# Predictions of a model fitted to DFT

With ML-DFT (PBEsol), we obtain for an orthorhombic AlZnGa2SiN5(012) slab in Pmn21 a surface energy of 2.02 J/m².

With ML-r²SCAN+rVV10, we obtain for a trigonal Na6HgS7O24(10-10) slab in P-31m a surface energy of 0.29 J/m².

With ML-r²SCAN+rVV10, we obtain for a rhombohedral ordered ErTe0.5Se0.5(01-11) slab in R3m a surface energy of 1.03 J/m².

With ML-r²SCAN+rVV10, we obtain for the (113) surface of CsHo3BeCdTe7 in P-4m2 a surface energy of 0.51 J/m².

Calculations on the (001) surface of Sr5CaPb2O8 in I-42m with ML-DFT (r2SCAN) yield a surface energy of 0.48 J/m².

Calculations on an orthorhombic ZrHf5N3(310) slab in Pmn21 with ML-DFT (r2SCAN) yield a surface energy of 2.29 J/m².

With ML-DFT (r2SCAN), we obtain for a tetragonal Pt3Al(101) slab in P4/mmm a surface energy of 1.96 J/m².

Calculations on the (011) surface of CaB2S4 in Cccm with ML-DFT (r2SCAN) yield a surface energy of 0.24 J/m².

Calculations on the (110) surface of GeRu2O6 in Pbcn with ML-DFT (r2SCAN) yield a surface energy of 1.38 J/m².

With ML-DFT (r2SCAN), we obtain for a rhombohedral Pb3Ta2S4(10-11) slab in R-3m a surface energy of 0.48 J/m².

With ML-DFT (r2SCAN), we obtain for a triclinic ordered Cd0.0625Hg0.4375Zn0.5S(110) slab in P1 a surface energy of 0.34 J/m².

Calculations on the (010) surface of Ti3NbTeGe7 in Pmm2 with ML-DFT (r2SCAN) yield a surface energy of 0.65 J/m².

With ML-DFT (r2SCAN), we obtain for an orthorhombic La5Ge5Se17(100) slab in Pnnm a surface energy of 0.43 J/m².

Calculations on an orthorhombic Mn2GaSn3(120) slab in Pcca with ML-DFT (r2SCAN) yield a surface energy of 0.77 J/m².

Calculations on the (11-24) surface of Ge5Rh3 in P63/mcm with ML-DFT (r2SCAN) yield a surface energy of 1.02 J/m².

Calculations on the (110) surface of Li2RhAl in F-43m with ML-DFT (PBEsol) yield a surface energy of 1.24 J/m².